| Crystal | Space group | Method | Estimated E_gap [eV] |
|---|---|---|---|
| C16H17BrN2O4 | P-1 | ML-HSE06 | 3.5 |